Surrogate-model predictions

At the surrogate r2SCAN+rVV10 level, the PrB$_6$ (111) (Pm$\bar{3}$m)/LaPd$_3$ (111) (Pm$\bar{3}$m) interface shows a work of separation per unit area of 2.7 J/m².
According to surrogate r2SCAN+rVV10, the ScAlN$_2$ (010) (Pmc2$_1$) [wurtzite (10-10)]/CdCl$_2$ (0001) (R$\bar{3}$m) interface has a work of separation per unit area of 0.57 J/m².